Machine-learning estimates, not calculations

Q: What does ML-hybrid DFT (HSE06) give for vanadium in an interstitial position complexed with zirconium substituting for silicon in beta-Si3N4 (remark: shallow levels aren't counted)?
A: The (+2/+1) double donor level above the valence band is 2.08 eV.

Q: What does estimated HSE06 give for Sr on the Hf sublattice adjacent to one Ni atom in an interstitial position in HfO2 (Pca21) (remark: shallow levels aren't counted)?
A: The transition level above valence band (-3/-4) is 5.64 eV.

Task: estimate the estimated HSE06 result for the Be_Ga-Sr_Ga complex in zinc-blende GaAs (F-43m) (remark: shallow levels aren't counted).
Answer: (-1/-2) level measured from the valence band maximum 0.51 eV

Q: What does ML-HSE06 give for Hf substituting for Si paired with S on the O site in α-quartz SiO2 (remark: shallow levels aren't counted)?
A: The ε(+4/+3) − E_V is 0.21 eV.

Task: estimate the ML-estimated HSE06 result for a nearest-neighbor pair of substitutional W on the Al sublattice and P replacing a N atom in wurtzite AlN (remark: shallow levels aren't counted).
Answer: position of the -1/-2 level above the VBM 5.37 eV

Task: estimate the ML-estimated HSE06 result for Ag on Be's site next to a vacancy of Be in wurtzite BeO (remark: shallow levels aren't counted).
Answer: transition level above valence band (0/-1) 2.01 eV

Q: What does estimated HSE06 give for Be on the La site paired with interstitial Li in hexagonal La2O3 (remark: shallow levels aren't counted)?
A: The +2/+1 charge-state transition energy above the VBM is 0.92 eV.

Task: estimate the ML-estimated HSE06 result for a W_B substitution beside Ge substituting for B in zinc-blende BAs (remark: shallow levels aren't counted).
Answer: location of ε(+2/+1) above the valence band edge 0.98 eV

Q: What does ML-estimated HSE06 give for a single Sc atom replacing Zr immediately neighbouring Na at a site normally held by Hf in HfZrO4 (Pc) (an ordered alloy) (remark: shallow levels aren't counted)?
A: The transition level above valence band (+1/0) is 0.68 eV.

Task: estimate the ML-estimated HSE06 result for a C_i interstitial beside Au substituting for Si in 4H-SiC (remark: shallow levels aren't counted).
Answer: transition level for 0/-1 relative to the VBM 1.67 eV

Q: What does surrogate HSE06 give for a complex of Au in place of one Ge atom and substitutional Te on the Ge sublattice in alpha-Ge (remark: shallow levels aren't counted)?
A: The ε(0/-1) referenced to the valence band edge is 0.64 eV.

Task: estimate the ML-estimated HSE06 result for an O_Si substitution paired with substitutional platinum on the silicon sublattice in diamond cubic Si (Fd-3m) (remark: shallow levels aren't counted).
Answer: ε(0/-1) − E_V 0.87 eV

Q: What does ML-HSE06 give for the In_Ga-Sr_Ga pair in β-Ga2O3 (remark: shallow levels aren't counted)?
A: The E(0/-1) − E_VBM is 0.92 eV.

Task: estimate the ML-HSE06 result for a nearest-neighbor pair of a carbon interstitial and a missing oxygen atom in θ-Al2O3 (remark: shallow levels aren't counted).
Answer: ε(+3/+2) − E_V 0.99 eV

Q: What does surrogate HSE06 give for a S atom occupying a N site next to interstitial Fe in wurtzite GaN (P63mc) (remark: shallow levels aren't counted)?
A: The thermodynamic charge transition level (+2/+1) from the valence band is 1.95 eV.

Q: What does surrogate HSE06 give for Si on Al's site next to Sn on Al's site in zinc-blende AlAs (remark: shallow levels aren't counted)?
A: The +1/0 level, VBM-referenced is 2.03 eV.